Output of a DFT surrogate for possibly hypothetical materials:

When an interstitial iron atom in HfSrO3 (space group I4/mcm) is calculated with an ML model of the study of a defect (r²SCAN, against HSE06's band edges) (remark: further charges may be stable), the defect's formation energy in mid-gap, under the growth that favours it is 3.2 eV.